Output of a DFT surrogate for real and hypothetical materials (not simulated directly)

When β-Ga1.5Al0.5O3/β-In0.5Al0.5GaO3 on a (010) β-Al0.75In0.25GaO3 substrate is calculated with an ML model of a dielectric-dependent hybrid+SOC (remark: this method failed a lab check), the conduction-band offset (β-Al0.5In0.5GaO3 minus β-Al0.5Ga1.5O3) is -0.59 eV.
When β-In0.5Ga1.5O3/β-Al0.5In0.25Ga1.25O3 on β-Ga2O3(001) is calculated with an ML model of a dielectric-dependent hybrid+SOC (remark: this method failed a lab check), the conduction-band offset (β-Al0.5In0.25Ga1.25O3 minus β-In0.5Ga1.5O3) is 0.53 eV.
We ran an ML model of a dielectric-dependent hybrid+SOC on lead zirconate/PbTi0.5Hf0.5O3 on a (001) LaScO3 substrate (remark: this method failed a lab check) and found that its conduction-band offset (PbHf0.5Ti0.5O3 minus PbZrO3) is -0.17 eV.
When PbSn0.5Zr0.5O3/barium stannate on a (001) Ba0.5Ca0.5Zr0.75Ti0.25O3 substrate is calculated with an ML model of a dielectric-dependent hybrid+SOC (remark: this method failed a lab check), the conduction-band offset (BaSnO3 minus PbZr0.5Sn0.5O3) is -1.20 eV.